# A fitted model's guesses (not calculations)

ML-DFT (r2SCAN) predicts that Au3RhPt3Zn9Y8 [P3m1] has an Im ε_inter at ħω = 0.5 eV of 105. ML-DFT (r2SCAN) predicts that Ca2Co5Si [Pnma] has an Im ε_inter at ħω = 0.5 eV of 55. ML-DFT (r2SCAN) gives Y2TiPt3Sb4 (yttrium titanium platinum antimonide) [I4mm] an Im ε_inter at ħω = 0.5 eV of 40.8. ML-DFT (r2SCAN) predicts that NbCuSb2 (niobium copper antimonide) [Pnma] has an Im ε_inter at ħω = 0.5 eV of 42.8.